ML estimates for real and hypothetical materials:

crystal & theory & remark & work of separation W_sep without relaxation [J/m2] \\
\hline
ZrO2/crystalline W3Cr interface & ML-r²SCAN & a learned potential made the glass & 3.07 \\